Estimated by a model fitted to DFT

Crystal & Space group & System & Method & Migration barrier [eV] \\
\hline
Ge & Fd-3m & Mg migration by the vacancy mechanism, diamond-cubic, on Ge's site, paired with a vacancy of Ge, charge -1 & surrogate DFT (r2SCAN) & 1.11 \\